# A fitted model's guesses for possibly hypothetical materials

- LaLuCo2RuO8 [P2, No. 3]: ML-r2SCAN+U and HSE06 ε(0) 21